These calculated values have been blurred a little, so none is exact

At the approximate r2SCAN level, interstitial La diffusion in HfSiO4 (space group I41/amd) (zircon-type, charge +3) shows a kinetic barrier to long-range diffusion (along [0 0 1]) of 1.44 eV.

According to approximate HSE06, the Sb_Si-Sn_Ge pair in zinc-blende SiGe (space group F-43m) (an ordered alloy) (remark: Sn_Ge(0) can rearrange into a lower defect) has a binding energy for Sb_Si(+1) + Sn_Ge(0) → Sb_Si–Sn_Ge(+1) of -0.02 eV.

At the approximate HSE06 level, the nearest-neighbour pair of P on the C sublattice and one H atom in an interstitial position in 4H-SiC shows a fixed-charge binding energy for P_C(+1) + H_i(+1) → P_C–H_i(+2) of -0.2 eV.

According to approximate HSE06, Sr on the Hf site paired with Ta substituting for Hf in HfZrO4 (space group Pc) (an ordered alloy) (remark: some electrons of Sr_Hf–Ta_Hf(-5) may be the host's own; Sr_Hf–Ta_Hf(-5) may not be converged) has a -3/-5 charge-state transition energy above the VBM of 5.34 eV.

According to approximate HSE06, Y on Al's site next to a vacancy of Al in α-Al2O3 (remark: Y_Al–v_Al(+2) can rearrange into a lower defect; the host may rearrange around Y_Al–v_Al(+2); Y_Al–v_Al(+1) can rearrange into a lower defect; the host may rearrange around Y_Al–v_Al(+1); Y_Al–v_Al can rearrange into a lower defect) has a transition level above valence band (+2/+1) of 1.4 eV.

According to approximate HSE06, a B atom occupying a Si site paired with a Na atom at an interstitial site in diamond cubic Si (space group Fd-3m) has a neutral binding energy of 0.89 eV.

At the approximate HSE06 level, a nearest-neighbor pair of F on the O site and C replacing an O atom in bixbyite In2O3 shows a +1/-1 level relative to the VBM of 2.21 eV.

According to approximate HSE06, substitutional Si on the Hf sublattice in monoclinic HfO2 has a 0/-1 charge-state transition energy above the VBM of 4.43 eV.

At the approximate r2SCAN level, interstitially diffusing Ar in the 0 charge state in SnO (tetragonal) (remark: The lowest form's or the saddle's largest moves, in the smaller cell and then in HSE06, add up to over 0.8 Å, so HSE06's value is less sure) shows an activation energy for migration (within the (0 0 1) plane) of 0.09 eV.

At the approximate r2SCAN level, Zr_i, q = +2 in Ge (space group Fd-3m) (diamond-cubic, unpaired electrons: 2) shows a hopping barrier for long-range diffusion (in all three dimensions) of 1.12 eV.

At the approximate HSE06 level, mobile interstitial Ar in the 0 charge state in LiTaO3 (space group R3c) (rhombohedral) shows a diffusion barrier (in all three dimensions) of 2.48 eV.

At the approximate HSE06 level, a vacancy on the O sublattice as a nearest neighbour of one Si atom in place of a host Zr atom in monoclinic ZrO2 shows a binding energy (positive if they attract) (Si_Zr(-1) + v_O(0) → Si_Zr–v_O(-1)) of 1.03 eV.